Rough figures, taken from calculations and perturbed at random.

In the case of the complex formed by carbon on the oxygen site and tungsten on the indium site in bixbyite indium oxide (Ia-3, No. 206) (remark: C_O–W_In(+6) has rearranged away from the named sites; the host may rearrange around C_O–W_In(+6); C_O–W_In(+6) may not be converged; C_O–W_In(+5) has rearranged away from the named sites; the host may rearrange around C_O–W_In(+5); C_O–W_In(+5) may not be converged; a level of C_O–W_In may be missing), the E_CBM - E(6+/5+) from approximate hybrid DFT (HSE06) is about 1.66 eV.
Within approximate hybrid DFT (HSE06), the E_CBM - E(-/2-) for Zr on Hf's site next to a vacancy of O in monoclinic HfO2 (P21/c) comes to about 0.3 eV.
The value we adopt for the approximate hybrid DFT (HSE06) E_CBM - E(0/-) of the complex formed by a vacant silicon site and the hydrogen interstitial in 3C-silicon carbide (F-43m, No. 216) (remark: v_Si–H_i can rearrange into a lower defect) is 0.9 eV.
In approximate hybrid DFT (HSE06), the E_CBM - E(+/0) associated with the complex formed by a substitutional sulfur atom and the chlorine interstitial in diamond cubic silicon is about 0.27 eV.
The approximate hybrid DFT (HSE06) result for the E_CBM - E(2-/3-) of the complex formed by carbon on the sulfur site and fluorine on the sulfur site in molybdenite (molybdenum disulfide) (P6_3/mmc, No. 194) (remark: at or just beyond a band edge in HSE06) is about -0.1 eV.
Turning to the complex formed by yttrium on the aluminum site and a vacant nitrogen site in wurtzite aluminum nitride, the approximate hybrid DFT (HSE06) E_CBM - E(3+/2+) amounts to 4.9 eV.
What does approximate hybrid DFT (HSE06) give for the E_CBM - E(0/-) of the complex formed by indium on the hafnium site and silicon on the hafnium site in monoclinic hafnium oxide? 4.7 eV.
For a system consisting of the complex formed by zirconium on the silicon site and the lithium interstitial in alpha-quartz silica (remark: the host may rearrange around Zr_Si–Li_i(-1)), the approximate hybrid DFT (HSE06) E_CBM - E(0/-) is 0.83 eV.
Applied to P on Si's site next to interstitial H in HfSiO4 (I41/amd) (remark: some electrons of P_Si–H_i(-4) may be the host's own; the host may rearrange around P_Si–H_i(-6); some electrons of P_Si–H_i(-6) may be the host's own; P_Si–H_i(-6) may not be converged), approximate hybrid DFT (HSE06) gives the E_CBM - E(4-/6-) as 1.02 eV.
